At the ML-PBEsol level, tetragonal Nb8Cr2Cu3Ir3C16 (P-42m) shows a shear modulus G of 166 GPa.
According to ML-r2SCAN+rVV10, triclinic RuSb16Si16S47 (P1) has a shear modulus G of 16.2 GPa.